{"formula": "BaAl4O7", "sg": "#62", "case": "at 300 K", "xc": "ML-DFT-r2SCAN", "phonon thermal conductivity parallel to c [W/m·K]": 1.9}
{"formula": "CaIBr", "sg": "Pnma", "case": "at 300 K", "xc": "ML-r2SCAN+rVV10", "lattice thermal conductivity including grain-boundary scattering (100 nm grains) [W/m·K]": 1.0}
{"formula": "Zn2Pd2Ir", "sg": "#15", "xc": "ML-DFT-r2SCAN", "max. phononic bandgap width [1/cm]": 0}
{"formula": "LiTaTi2", "sg": "P4/mmm", "xc": "ML-DFT-r2SCAN", "cell volume per atom [Å3/atom]": 17}
{"formula": "Ba3Sb2O", "sg": "#55", "xc": "ML-r2SCAN+rVV10 and r2SCAN", "ω_LO,max [1/cm]": 325}
{"formula": "Y3Rb4ScSe8", "sg": "#166", "xc": "ML-r2SCAN+rVV10", "energy separation between the two highest valence bands [eV]": 0.00}
{"formula": "pseudolyonsite (Cu3V2O8)", "case": "at 300 K", "xc": "ML-DFT-r2SCAN", "phonon thermal conductivity parallel to c [W/m·K]": 6}
{"formula": "V2RhSi", "sg": "#123", "xc": "ML-DFT-r2SCAN", "energetic preference for ferromagnetism over the lowest-lying alternative ordering [meV per magnetic atom]": -31}